The following values are all machine-learning estimates of the named functional's results, rather than calculations or measurements. Some random noise has been added.

For reference, the estimated r2SCAN+rVV10 work of separation after relaxation for the In(101)/TiO2-ended SrTiO3(001) (cubic perovskite structure) interface after the addition of 6.6 atoms/nm² of N (remark: this method failed a lab check: a work of adhesion's change between two substrates) is 1.1 J/m2.
The estimated r2SCAN segregation energy (energy change on moving the dopant from inside the semiconductor to its most stable interface site) for S substituting for Si at the interface of Pt on Si(110) (remark: an idealized interface) is -2.61 eV.
The estimated r2SCAN+rVV10 data give the relaxed work of separation (impurity left on the energetically preferred surface) for the K(110)/B-ended CuAl2-type Ta2B(001) junction incorporating 6.7e14 atoms/cm² of F (remark: this method has passed no lab check, and failed one on pairs that react) as 0.4 J/m².
Property: neutral-pair binding energy (positive when the pair is more stable than its separate neutral parts); system: a pair of adjacent defects in InP (F-43m) comprising a single Sn atom replacing In and As occupying one P site; estimated HSE06 value: 0.5 eV.
The estimated HSE06 functional places the binding energy (cost of moving the two defects far apart, all species neutral) for Zr at an interstitial site immediately neighbouring the Br-on-Si substitution in SiGe (F-43m) at 2.4 eV.
The entry for a defect pair in SiGe (F-43m) with an interstitial Cu atom next to In on the Ge sublattice records the estimated HSE06 pair dissociation energy (energy needed to split the neutral pair into isolated neutral defects) as 2.0 eV.
The entry for a film of Sb(0001) on CoSi2(110) (fluorite structure) with 12.5 atoms/nm² of C at the interface (remark: this method has passed no lab check, and failed one on pairs that react) records the estimated r2SCAN+rVV10 relaxed work of separation as about 0.5 J/m2.
The defect-pair binding energy for the 1NN complex of Cr at an interstitial site with a single O vacancy in Si2N2O (remark: all defects neutral), according to estimated HSE06, is 3.0 eV.
Using estimated r2SCAN, we find that the relaxed separation energy per unit area for Ta(110) in contact with TiN(110) (rock salt structure) across an interface containing 7.9 N atoms per square nanometre (remark: not checked against measurements) is about 2.6 J/m2.
